Approximate values from a learned model.

| crystal | space group | system | method | remark | result |
|---|---|---|---|---|---|
| Sr<sub>2</sub>TeSe | R-3m, rhombohedral | neutral selenium vacancy (V<sub>Se</sub>), Se-rich conditions | ML-r2SCAN+rVV10 | - | formation enthalpy 5.29 eV |
| V<sub>2</sub>C/Si (001), with interfacial Al | - | - | ML-r2SCAN with HSE06 band edges | this method failed a lab check | barrier height Φ<sub>Bn</sub> 0.48 eV |
| Bi<sub>4</sub>ScSrIO<sub>12</sub> | P-31c, trigonal | - | ML-r2SCAN+rVV10 | - | bulk modulus B<sub>0</sub> 72 GPa |
| Pd<sub>2</sub>Nb | Immm, orthorhombic | - | ML-r²SCAN | without LO-TO splitting | maximum zone-center phonon frequency (no LO-TO splitting) 198 cm-1 |
| BiErTeO<sub>6</sub> | P-31c, trigonal | - | ML-HSE06 | 4f levels left out | estimated band gap 3.64 eV |
| Hf<sub>2</sub>Lu<sub>2</sub>Ba<sub>5</sub>O<sub>11</sub>F<sub>2</sub> | I4/mmm, tetragonal | - | ML-r²SCAN | - | static dielectric constant 26.1 |
| Cu2HgSiTe3S | Cm | Al on Si's site | ML-HSE06 | further charges may be stable | acceptor ionization energy (0/−) 0.03 eV |
| RhCu<sub>3</sub>F<sub>8</sub> | C222, orthorhombic | - | ML-r²SCAN | - | estimated band gap 0.00 eV |
| Ce(HPO$_{3}$)$_{2}$ | P$\bar{3}$m1 | - | ML-r²SCAN | - | static dielectric constant 9.5 |
| As2PO7 | Cc | - | ML-HSE06 | - | high-frequency dielectric constant 2.90 |
| Rb$_{2}$LiSc$_{3}$S$_{6}$ | R$\bar{3}$m | - | ML-r2SCAN+rVV10 | - | conduction-band effective mass 0.74 m0 |
| Al0.75Ga0.25As0.6875Sb0.3125/GaAs0.9375P0.0625 on GaAs(001) | - | - | ML-HSE06 + spin-orbit coupling | this method failed a lab check | conduction band discontinuity ΔE<sub>c</sub> (positive if higher in the second layer) -0.13 eV |